Learned estimates of DFT results for materials that may not exist (not first-principles results).

## Ti3Ga on top of 3C-SiC(100)
ML-DFT (r2SCAN) results
interface energy: 1.36 J/m²

## Mn2Pd5Sb(100) [#55]
ML-DFT (r2SCAN) results
γ_surf: 1.37 J/m²

## VSeF3 [#14], 300 K
ML-r²SCAN+U results
isotopically pure lattice thermal conductivity: 1.50 W/(m·K)

## GaN/Zn0.9Ta0.1O1.15 interface
ML-r²SCAN with hybrid band edges results
remark: a learned potential made the glass; this method failed a lab check
ΔE_c (Zn0.9Ta0.1O1.15 relative to GaN): -0.27 eV

## LaCeH2Te2 [P-6m2]
ML-DFT (r2SCAN) results
hole effective mass m_h*: 8.7 m_0

## C32H26O2(101) [#2]
ML-r²SCAN+rVV10 results
γ_surf: 0.12 J/m²

## non-crystalline Al2O3–SnO2–Ta2O5 (53.2 mol% Al2O3, 41.3 mol% SnO2, 5.6 mol% Ta2O5)
ML-r²SCAN+rVV10 results
remark: a learned potential made the glass
formation energy relative to the pure elements: -2.75 eV per atom

## a-Ca50Ta32Ti10Ni8 (at.%)
ML-DFT (r2SCAN) results
remark: a learned potential made the glass; the modulus is about 15% above a fully relaxed glass's
Young's modulus: 30.5 GPa

## CsTmS2 [#194]
ML-r²SCAN and r²SCAN+rVV10 results
ε(0): 11.2

## β-Al1.5In0.5O3/β-Al1.25Ga0.75O3 interface (substrate: β-Al0.25Ga1.75O3(001))
an ML model of a dielectric-dependent hybrid+SOC results
remark: this method failed a lab check
valence band offset E_v(β-Al1.5In0.5O3) − E_v(β-Al1.25Ga0.75O3): -0.02 eV

## Ho2TlCu3Ge2S7 [#4]
ML-DFT (r2SCAN) results
remark: without LO-TO splitting
highest phonon wavenumber at q = 0 (without LO–TO splitting): 389 cm^-1

## Ca2Ni9Zn8 [#166]
ML-DFT (r2SCAN) results
estimated energy gap: 0.00 eV

## CaFe2C2 [#70]
ML-DFT (r2SCAN) results
ΔH_f: 0.04 eV per atom

## Ba9Sb2Te6 [P-31m]
ML-hybrid DFT (HSE06) results
estimated energy gap: 1.30 eV

## non-crystalline C40H27Si33 (density 2.169 g/cm³)
ML-DFT (r2SCAN) results
remark: a learned potential made the glass
ε(0): 7.6

## Ba6Sn2GeIr3Pd3 [Cmm2], neutral Ba vacancy, Ba-rich
ML-DFT (r2SCAN) results
formation energy: 2.13 eV